Output of a DFT surrogate for possibly hypothetical materials

La3YSb4 (P2/m, #10) / ML-r2SCAN+rVV10 / bulk modulus 58 GPa
MnAlOsRu (P-3m1) / ML-DFT (r2SCAN) / bulk modulus 223 GPa
HfMn3Al6V6Cu2 (P-6m2, #187) / ML-DFT (r2SCAN) / bulk modulus 114 GPa
C12H12CuN4O4 (C2/c, #15) / ML-r2SCAN+rVV10 / bulk modulus 19.0 GPa
TaReON3H2 (Pm, #6) / ML-r2SCAN+rVV10 / bulk modulus 148 GPa
Sr2ThB2N4 (Immm, #71) / ML-DFT (r2SCAN) / bulk modulus 108 GPa
Ba5Pd2Au (I4/mcm, #140) / ML-DFT (r2SCAN) / bulk modulus 23.5 GPa
Lu16Nb18Se15N19 (Pbcn, #60) / ML-DFT (r2SCAN) / bulk modulus 157 GPa